Estimates, from a fitted model

For each compound: ML-estimated band-gap energy [eV]; ML-estimated rigidity modulus [gigapascals]; ML-estimated Debye temperature [K]; ML-estimated bulk modulus [GPa]; ML-estimated volume per atom V₀ [Å³ per atom]
Ca(YS₂)₂ | 2.97 31 322 69 23.4
cubic AlCrF₆ (space group Fm3̄m) | 4.61 63 571 79 12.33
monoclinic Sr₁.₈Ba₀.₂CaMoO₆ (space group P2₁/c) | 2.71 59 436 119 13.99
AgIn2P0.92Sb0.08Se2 | 1.14 18 198 50 26.9
Li₂SrSnS₂.₅₆Se₁.₄₄ | 2.70 20 264 36.3 23.1
CuSb₀.₇₃Bi₀.₂₇S₂ | 1.19 26 250 49.5 21.1
ZnSc2O4 | 5.06 78 600 173 11.83
Zn₂ReSe₄ | 1.30 20 204 35.1 23.2